Rough figures, taken from calculations and perturbed at random.

With exchange and correlation described by approximate r²SCAN, the (0/-2) defect level above the top of the valence band for a vacancy of As next to a vacancy of Ga in CuAu-I ordered InGaAs2 (P-4m2, an ordered alloy) is 0.57 eV.
Here the (0/-1) defect level above the top of the valence band for the (O(S) + C(S)) complex in tungstenite (tungsten disulfide) (P6_3/mmc, #194) (remark: C_S–O_S(0) has its parts in two layers; C_S–O_S(-1) has its parts in two layers) is given by approximate r²SCAN as about 0.89 eV.
The approximate PBE0 (+3/+2) defect level above the top of the valence band for the (Mg(Al) + C(O)) complex in alpha-alumina (R-3c, #167) (remark: the host may rearrange around C_O–Mg_Al(+3)) is 2.7 eV.
Turning to N on O's site next to a vacancy of Al in alpha-Al2O3 (R-3c) (remark: N_O–v_Al(+2) can rearrange into a lower defect; N_O–v_Al can rearrange into a lower defect), the approximate PBE0 (+4/+2) defect level above the top of the valence band amounts to 1.38 eV.
